{"formula": "Sb4Te4SeS", "sg": "Cmmm, no. 65", "xc": "ML-r2SCAN+D4", "B0 [GPa]": 33.9}